Machine-learning estimates, not calculations

{"formula": "Ni(100) (Fm-3m) on a Ca2AsI(0001) (R-3m) substrate", "xc": "ML-estimated r²SCAN+rVV10", "remark": "this method failed a lab check: work of separation", "work of separation per unit area [J/m²]": 0.55}